Estimates, from a fitted model

# ML-estimated hardness [HV]; ML-estimated atomic volume Ω [Å³]
Pb₂V₂Se₄O₁₅ | 295 14.14
NiN | 701 8.90
BiNO₃ | 153 14.27
ordered Hf₀.₈Ti₀.₂C | 2950 12.29
ScNi₄Mg₀.₂Cd₀.₈ | 585 13.56
WB2.352Si1.848 | 2184 10.40
CoMnCrGe | 717 12.10
Ti₀.₅₄Ta₀.₄₆C | 3074 10.64
Ta₀.₄V₀.₆C | 3301 9.99
Zr₁.₁Ti₀.₉O₄ (Pbcn) | 943 11.25
Ga₂BaGeO₆ | 881 13.54
Cu₇La₄ | 237 21.5
Ti2HfN6 | 1819 9.36
Zr4TaC5 | 2777 12.62
N₀.₇Zr₀.₃Ta₄C₅ | 3090 10.64
Hg₃Cd₉MnTe₂S₁₂ | 129 25.4
AlSiW | 1051 14.28
Sc2Ni4BIr2 | 953 12.76
PrCoB | 748 16.24
BNd₂TaO₇ | 857 12.50
KTe3 | 81 36.4
Eu₆P₁₇Pd₆ | 646 19.22
HfPr2Pb | 176 29.2
Mn₂Si₂H | 1046 10.37